Al0.5625Ga0.4375As0.4375Sb0.5625/AlAs0.5625Sb0.4375 on Al0.625Ga0.375As0.4375Sb0.5625(001) was studied in ML-HSE06 with spin–orbit coupling (remark: this method failed a lab check), where its valence-band edge of Al0.5625Ga0.4375As0.4375Sb0.5625 above that of AlAs0.5625Sb0.4375 equals 0.29 eV.